Surrogate-model predictions for materials that may not exist (not calculations):

At the ML-r2SCAN+rVV10 on a learned potential's paths level, tellurium vacancy diffusion in orthorhombic Ir₂GeTe (Pmc2₁, orthorhombic) (path: the easiest) shows an activation energy for migration of 2.1 eV.
According to ML-r2SCAN on a learned potential's paths, Rhᵢ migration in tetragonal intermetallic FeRh₃ (I4/mmm, tetragonal) (path: the easiest) has an activation energy for migration of 0.4 eV.
According to ML-r2SCAN on a learned potential's paths, Oᵢ migration in trigonal zinc gold oxide Zn₂Au₂O₃ (P3m1, trigonal) (path: the easiest) has an activation energy for migration of 0.9 eV.
At the ML-r2SCAN on a learned potential's paths level, germanium vacancy diffusion in ZrSi2-type hafnium digermanide (path: the easiest) shows an activation energy for migration of 0.3 eV.